1. NaTbS2 (R-3m, no. 166): ML-hybrid DFT (HSE06) (remark: 4f levels left out) predicted least direct gap 4.01 eV
2. Bi2CuPbO6 (P21/c, no. 14): ML-r²SCAN+U predicted least direct gap 1.33 eV
3. SnHgAsPS8 (P-3, no. 147): ML-r²SCAN+rVV10 predicted least direct gap 1.27 eV
4. Cs2Sr2BiSb (P4mm): ML-hybrid DFT (HSE06) predicted least direct gap 1.72 eV
5. AgZn2AlO4 (Pmn21, no. 31): ML-DFT (r2SCAN) predicted least direct gap 1.35 eV
6. Zr3H4N9O3Rb (P-1, no. 2): ML-r²SCAN+rVV10 predicted least direct gap 3.00 eV
7. MgV8Rh2O22 (C2, no. 5): ML-GW (G0W0 from r²SCAN) predicted least direct gap 1.57 eV
8. RbCaHfF7 (Cmcm, no. 63): ML-hybrid DFT (HSE06) predicted least direct gap 9.11 eV
9. LiAlCl4 (P21/c): ML-hybrid DFT (HSE06) predicted least direct gap 7.14 eV
10. Mg2CrO4 (Fd-3m, no. 227): ML-GW (G0W0 from r²SCAN) predicted least direct gap 3.23 eV
11. Rb2Cd2Te2S (C2/m, no. 12): ML-r²SCAN+rVV10 predicted least direct gap 1.99 eV
12. Ru3Sb2O9 (P63/m): ML-HSEsol predicted least direct gap 1.39 eV
13. thoria (P42/mnm, no. 136): ML-DFT (PBEsol) predicted least direct gap 4.04 eV
14. MnZrO3 (I4/mcm, no. 140): ML-DFT (r2SCAN) predicted least direct gap 2.17 eV
15. C14H14P4S2 (P21/c, no. 14): ML-r²SCAN+rVV10 predicted least direct gap 3.01 eV
16. C14H12BBrN2O2 (C2/m, no. 12): ML-hybrid DFT (HSE06) predicted least direct gap 3.66 eV
17. K5C4Se6BrN7 (R3m, no. 160): ML-hybrid DFT (HSE06) predicted least direct gap 2.24 eV
18. Mg4Ta2O9 (P-3c1, no. 165): ML-DFT (r2SCAN) predicted least direct gap 5.00 eV
19. Co(NH2)Cl (I4mm, no. 107): ML-DFT (r2SCAN) predicted least direct gap 1.54 eV
20. MgCrAg2WS5 (P21): ML-DFT (r2SCAN) predicted least direct gap 0.72 eV
21. Tl2SiC23N(PF6)F6 (P1, no. 1): ML-r²SCAN+rVV10 predicted least direct gap 1.08 eV
22. Li2CdSnSe4 (C2, no. 5): ML-hybrid DFT (HSE06) predicted least direct gap 2.36 eV
23. B2Cl4F2 (P21/c, no. 14): ML-hybrid DFT (HSE06) predicted least direct gap 7.25 eV
24. SrY2HfO6 (P1): ML-DFT (r2SCAN) predicted least direct gap 4.85 eV
25. Cs2SeI6 (P4/mnc, no. 128): ML-hybrid DFT (HSE06) predicted least direct gap 1.89 eV
26. K3Sr2US6 (C2/m, no. 12): ML-GW (G0W0 from r²SCAN) predicted least direct gap 2.94 eV
27. La2ZnHfO6 (R-3, no. 148): ML-DFT (r2SCAN) predicted least direct gap 4.58 eV
28. K2Tl2GeS4 (Fddd, no. 70): ML-DFT (r2SCAN) predicted least direct gap 2.13 eV
29. Fr2LiAlP2 (Ibam, no. 72): ML-r²SCAN+rVV10 predicted least direct gap 1.82 eV
30. LaZn3As3 (P63/mmc, no. 194): ML-DFT (r2SCAN) predicted least direct gap 1.04 eV
31. C8H7TeO3 (P21, no. 4): ML-r²SCAN+rVV10 predicted least direct gap 2.20 eV
32. CsLi2I3 (Cmcm): ML-r²SCAN+rVV10 predicted least direct gap 4.77 eV